crystal & functional & remark & work of separation [J m⁻²] \\
\hline
trigonal La$_2$O$_3$(01-11) deposited on cubic ZnAl$_2$O$_4$(110) & ML-r2SCAN+rVV10 & this method failed a lab check & 1.8 \\
R-3m KLaS2(10-14) on I4/mmm Ba2SnO4(001) & ML-r2SCAN+rVV10 & this method failed a lab check & 0.8 \\
trigonal PtSe$_2$(0001) deposited on hexagonal ZnO(11-20) & ML-r2SCAN+rVV10 & this method failed a lab check & 0.5 \\
cubic ScPt(110) deposited on tetragonal SnO(001) & ML-r2SCAN+rVV10 & this method failed a lab check & 1.0 \\